Surrogate-model predictions

P2/c ScNbO₄(111̄) with a Pnma CoB(110) overlayer | ML-predicted r²SCAN+rVV10 (remark: this method failed a lab check: work of separation) | work of separation: 1.8 J/m²
Fm3̄m Ag(110) with a Fd3̄m LuRh₂(110) overlayer | ML-predicted r²SCAN+rVV10 | work of separation: 3.09 J/m²
Fd-3m SrPd2(111) on C2/c Pd5B2(100) | ML-predicted r²SCAN+rVV10 | work of separation: 2.68 J/m²
P6₃/mmc Ho(101̄0) with a P6₃/mmc Hf(0001) overlayer | ML-predicted r²SCAN+rVV10 | work of separation: 3.03 J/m²
R3̄m MgCN₂(112̄0) with a P6₃/mmc Ti₂GaN(101̄1) overlayer | ML-predicted r²SCAN+rVV10 (remark: this method failed a lab check: work of separation) | work of separation: 1.1 J/m²
Fm3̄m Mg₂Sn(110) with a P6₃/mmc RhTe(101̄0) overlayer | ML-predicted r²SCAN+rVV10 (remark: this method failed a lab check: work of separation) | work of separation: 0.89 J/m²
Fddd RuAl₂(001) with a Fd3̄m Pd₁₃Te₃(111) overlayer | ML-predicted r²SCAN+rVV10 (remark: this method failed a lab check: work of separation) | work of separation: 3.38 J/m²
I4/mmm OsAl₂(001) with a Cmcm NiB(111) overlayer | ML-predicted r²SCAN+rVV10 (remark: this method failed a lab check: work of separation) | work of separation: 2.85 J/m²
P-3m1 MgAl2C2(0001) on I-42m Cu2CdGeSe4(001) | ML-predicted r²SCAN+rVV10 | work of separation: 0.92 J/m²
P63/mmc Re(10-10) on F-43m AlP(100) | ML-predicted r²SCAN+rVV10 (remark: this method failed a lab check: work of separation) | work of separation: 3.41 J/m²
P4/nmm Ba₂OTe(001) with an I4/mmm VNi₃(001) overlayer | ML-predicted r²SCAN+rVV10 (remark: this method failed a lab check: work of separation) | work of separation: 1.11 J/m²
P4/mbm YB₄(100) with a P4/mmm CuAu(110) overlayer | ML-predicted r²SCAN+rVV10 | work of separation: 2.72 J/m²